Machine-learning estimates, not calculations

| formula | theory | remark | work of separation [J/m²] |
|---|---|---|---|
| monoclinic MoO₂(010) with a tetragonal TaP(101) overlayer | ML-estimated r2SCAN+rVV10 | - | 2.22 |
| hexagonal NbSi₂(0001) with a tetragonal Ta₂Ni(110) overlayer | ML-estimated r2SCAN+rVV10 | - | 5.72 |
| MoB(110) (α-MoB structure)/Au(111) interface | ML-estimated r2SCAN+rVV10 | this method has passed no lab check, and failed one on pairs that react | 2.6 |
| P63/mmc Hf(0001) on Cmcm LaRh(111) | ML-estimated r2SCAN+rVV10 | - | 3.15 |
| I4/mcm Hf2Si(101) on I4/mcm Fe2B(001) | ML-estimated r2SCAN+rVV10 | - | 4.03 |
| orthorhombic CaBr₂(010) with a hexagonal Ti₂AlC(0001) overlayer | ML-estimated r2SCAN+rVV10 | this method failed a lab check: work of separation | 1.02 |
| bcc Na(100) with a rhombohedral Bi(011̄2) overlayer | ML-estimated r2SCAN+rVV10 | - | 0.86 |
| Ir(001) on MgWO4(−111) (wolframite structure) | ML-estimated r2SCAN+rVV10 | this method failed a lab check: a work of adhesion's change between two substrates | 1.28 |
| hexagonal VB₂(101̄2) with a hexagonal Co(0001) overlayer | ML-estimated r2SCAN+rVV10 | - | 4.26 |
| trigonal MgBr₂(0001) with a trigonal Co₂AlSi₂(0001) overlayer | ML-estimated r2SCAN+rVV10 | this method failed a lab check: work of separation | 0.27 |
| hexagonal Pd₂Ge(101̄0) with a delafossite PtCoO₂(0001) overlayer | ML-estimated r2SCAN+rVV10 | - | 4.56 |
| pyrochlore Bi₂Ru₂O₇(110) with a hexagonal PdTe(0001) overlayer | ML-estimated r2SCAN+rVV10 | - | 1.59 |